{"formula": "Ti₄SiC₂", "sg": "Cmcm", "xc": "ML-r²SCAN+rVV10", "shear elastic modulus [GPa]": 128}
{"formula": "In0.0625Al0.625Ga0.3125As0.9375P0.0625/In0.625Ga0.375As on GaP(001)", "xc": "ML-HSE06 + SOC", "remark": "this method failed a lab check", "hole barrier from In₀.₀₆₂₅Al₀.₆₂₅Ga₀.₃₁₂₅As₀.₉₃₇₅P₀.₀₆₂₅ into In₀.₆₂₅Ga₀.₃₇₅As [eV]": -0.57}
{"formula": "BaCaNb2O6", "sg": "R32", "xc": "ML-r2SCAN", "ΔHf [eV per atom]": -3.08}
{"formula": "LiNaS₃", "sg": "P-1", "case": "vacant S site (Va_S)", "xc": "ML-r²SCAN with HSE06 band edges", "remark": "further charges may be stable", "(0/−) acceptor level above the valence band [eV]": 2.15}
{"formula": "CrCsF₄", "sg": "P-62m", "xc": "ML-r2SCAN", "predicted band gap Eg [eV]": 2.92}
{"formula": "K2ScGaBr6", "sg": "R-3", "xc": "ML-r²SCAN+rVV10", "me* [m_0]": 2.24}
{"formula": "Sn₃Ru₅", "sg": "P6₃/mcm", "xc": "ML-r²SCAN+rVV10, quasi-harmonic to first order", "mean linear thermal expansion coefficient at room temperature from r2SCAN [ppm/K]": 9.4}
{"formula": "YAs₁₅O₂₄", "sg": "P4/mmm", "xc": "ML-r2SCAN", "ΔHf [eV per atom]": -1.35}
{"formula": "AlLaCaO₄", "sg": "Cmcm", "xc": "ML-r2SCAN", "remark": "without LO-TO splitting", "ω_max(Γ) [cm-1]": 771}
{"formula": "SnCr₃TaO₁₀", "sg": "P1", "xc": "ML-PBEsol+U", "remark": "without LO-TO splitting", "ω_max(Γ) [cm-1]": 780}
{"formula": "ZnRh₃V₂", "sg": "P4/mmm", "xc": "ML-r2SCAN", "ΔHf [eV per atom]": -0.45}
{"formula": "ordered Hg₀.₂₅Mg₀.₇₅Te", "sg": "P-4m2", "xc": "ML-r²SCAN and r²SCAN+rVV10", "high-frequency dielectric constant": 6.30}
{"formula": "ordered Rb₀.₅Na₀.₅MoO₂", "sg": "P2/m", "case": "(211) face, from the bulk band edges", "xc": "ML-HSE06", "ionization energy [eV]": 3.08}
{"formula": "Y₄N₂TeSe₂", "sg": "C2/m", "xc": "ML-r²SCAN+rVV10", "me* [m_0]": 0.80}
{"formula": "Sr₁₂SiAu₃S₄", "sg": "Im-3", "case": "neutral vacant S site (Va_S), at the S-rich extreme", "xc": "ML-r2SCAN", "defect formation energy [eV]": 4.91}
{"formula": "Hf₂CsTe₃Se", "sg": "P2₁/m", "case": "(012) face", "xc": "ML-RPBE", "ΔE_ads(OH) at the RPBE level [eV]": -1.08}